Crystal & Space group & Method & Δn(λ → ∞) \\
\hline
GaPoCl & Pnnm & ML-r2SCAN+rVV10 shifted to the HSE06 gap & 0.4 \\